Values estimated by a neural network for real and hypothetical materials (not first-principles results)

| Compound | Space group | Case | Theory | Result |
|---|---|---|---|---|
| Sr2ZnF6 | Cmce | at 300 K | ML-DFT (r2SCAN) | isochoric volumetric heat capacity 2.53 MJ/(m³ K) |
| PF$_5$ (pentafluorophosphorane) | Pnma | - | ML-r²SCAN+rVV10 | D$_{calc}$ 2.77 g/cm^3 |